Estimates, from a fitted model

compound | ML-estimated temperature of fusion [K]
Cl<sub>5</sub>GdK<sub>2</sub>, 903
Ba<sub>3</sub>CaF<sub>12</sub>Mo, 1197
ErTi, 1592
NaNbS3, 1075
MgCdSi, 1085
CoEu<sub>2</sub>O<sub>3</sub> (#9), 1824
ClF<sub>26</sub>Gd<sub>3</sub>K<sub>9</sub>Ta, 971
Cl<sub>4</sub>Ge<sub>6</sub>O<sub>2</sub>, 596
TiV2 (P63/mmc), 1723
RhSi<sub>2</sub>, 1582
K<sub>2</sub>Se<sub>3</sub>Si (#64), 893
GeI<sub>3</sub>, 371
Ca<sub>2</sub>HfO<sub>4</sub>, 2586
SiHgI3F3, 524
Br<sub>3</sub>Ge, 301
Cu<sub>5</sub>Pt<sub>3</sub> (#140), 1418
Rb2GdBr5 (Pnma), 889
Fe<sub>2</sub>Rh, 1688
F<sub>6</sub>Se, 154
Cu<sub>0.8</sub>W<sub>0.2</sub> (#225), 1356
Cs2Se, 919
BiCl<sub>6</sub>In, 601
Br<sub>9</sub>Cs<sub>3</sub>GaLa, 865
MoNd<sub>6</sub>O<sub>12</sub>, 2189